According to ML-HSE06, a vacant H site (Va(H)) in alpha-Hf(HPO4)2·H2O (remark: further charges may be stable) has an ε(0/−) − Ev of 1.7 eV.
At the ML-r2SCAN+rVV10 level, a-C72Si21H7 (density 2.418 g/cm³) (remark: a learned potential made the glass) shows a Young's modulus (Y) of 218 GPa.
According to ML-r2SCAN, nickel dissolved at low concentration in Ir in Fm-3m has a ΔH_sol (elemental solute reference) of 0.2 eV.
According to ML-r2SCAN+rVV10, Zn3P2H7C6N3 in P21/c has a me* of 2.0 m0.
According to an ML model of the study of adsorption in HSE06+D4 (starting from r2SCAN's structures), the (010) facet of Sr2Al3 in Fdd2 has a H adsorption energy (HSE06+D4) of -0.7 eV.
At the ML-r2SCAN+rVV10 level, NaAg2H9Ru3O12 in P21212 shows a shear modulus of 33 GPa.
At the ML-HSE06 + SOC level, the In0.5Al0.5As0.8125Sb0.1875/indium phosphide heterojunction grown on In0.09Ga0.91As(001) (remark: this method failed a lab check) shows a valence band offset Ev(In0.5Al0.5As0.8125Sb0.1875) − Ev(InP) of 0.5 eV.
At the ML-r2SCAN level, ScTaP2 in R3m shows a ΔEf of -1.3 eV/atom.
According to ML-r2SCAN+rVV10 with HSE06 band edges, cation-ordered rock-salt lithium orthoniobate (110) covered by rhombohedral antimony telluride (0001), fit 2 has a valence band offset Ev(Sb2Te3) − Ev(Li3NbO4) of 2.6 eV.
At the ML-r2SCAN level, CsCa4Ti14NbO35 in R-3 shows an effective mass of a hole (m*h) of 8 m0.
At the ML-r2SCAN with HSE06 band edges level, PtSb on GaN(10-10) (remark: this method failed a lab check) shows an electron injection barrier of 1.3 eV.
According to ML-r2SCAN, the (100) surface of K2CdSiO4 in I-4 has an ionization potential (IP) of 5.4 eV.
According to ML-r2SCAN, the (001) surface of TbMoO4Br in C2/m has a surface energy σ of 0.4 J/m2.
According to ML-r2SCAN+rVV10 with HSE06 band edges, the ML tin selenide/cobalt disilicide (111) interface (remark: this method failed a lab check) has an electron injection barrier of 1.0 eV.
At the ML-r2SCAN+rVV10 level, one nitrogen and one zirconium atom with their lattice sites swapped in Zr2N3 in R-3 (charge: 0) shows a formation energy of a close antisite pair of 7.8 eV.
At the ML-r2SCAN+rVV10 level, amorphous 34.2Bi2O3–37.6BaO–28.2HfO2 (mol%) (remark: a learned potential made the glass) shows a formation energy relative to the pure elements of -2.3 eV/atom.
According to ML-r2SCAN, CaZr2Cr6Ni3 in R-3m has a plasma energy ħω_p of 1.9 eV.
At the ML-r2SCAN level, an AuMg gate electrode on a-HfO2, with 7 O/nm² at the interface (remark: a learned potential made the glass; this method failed a lab check) shows a WF_eff of 4.3 eV.
According to ML-r2SCAN, the iridium oxide/zinc oxide (0001) interface has an interfacial energy per unit area (γ_int) of 1.2 J/m2.
According to ML-r2SCAN+rVV10, C9H14N2O2 in P21 has a shear modulus of 6 GPa.
At the ML-r2SCAN level, the (010) facet of Na2Mg2Si5O13 in C2/m (from the bulk band edges) shows an ionization potential (IP) of 7.1 eV.
According to ML-r2SCAN+rVV10 with HSE06 band edges, a film of hexagonal tantalum disulfide (0001) on delafossite cuprous chromite (1-102) (remark: this method failed a lab check) has an electron injection barrier of 2.2 eV.
According to an ML model of a dielectric-dependent hybrid + SOC, the lead titanate/LaSc0.5Al0.5O3 heterojunction grown on K0.5Ag0.5NbO3(001) (remark: this method failed a lab check) has a valence band offset Ev(PbTiO3) − Ev(LaAl0.5Sc0.5O3) of 1.1 eV.
At the ML-r2SCAN+rVV10 level, Ge2F2N6 in P21/c shows a ΔEf of -0.5 eV/atom.